barium beryllium nitride BaBe₂N₂ (space group P-3m1) / ML-evGW0 / predicted VBM–CBM gap: 2.06 eV